Estimates, from a fitted model

# ML-estimated highest phonon frequency [cm⁻¹]; ML-estimated bulk modulus K [GPa]
cesium strontium magnesium antimonide (Cs$_3$Sr$_2$MgSb$_3$), 213, 18.7
F (Cmce), 1147, 3.89
RbFe(TeO4)2, 863, 65
chromium iron oxide (CrFeO$_4$), 907, 70
lithium arsenide (LiAs$_2$), 351, 34.4
strontium iron germanide (SrFe$_2$Ge$_2$), 269, 72